Estimated by a model fitted to DFT

estimated r2SCAN+rVV10 run on TiSe(10-10) [P6_3/mmc] grown on BaTe(100) [Fm-3m] (remark: this method failed a lab check: work of separation) finished: work of separation W_sep = 0.5 J m⁻²
estimated r2SCAN+rVV10 run on Nb3Au(111) [Pm-3n] grown on Cu(100) [Fm-3m] finished: work of separation W_sep = 3.4 J m⁻²
estimated r2SCAN+rVV10 run on I4/mcm Ta2B(001) on Pm-3m BaSnO3(100) (remark: this method failed a lab check: work of separation) finished: work of separation W_sep = 3.5 J m⁻²
estimated r2SCAN+rVV10 run on YGe3(010) [Cmcm] grown on ZrCl2(0001) [R3m] (remark: this method failed a lab check: work of separation) finished: work of separation W_sep = 0.6 J m⁻²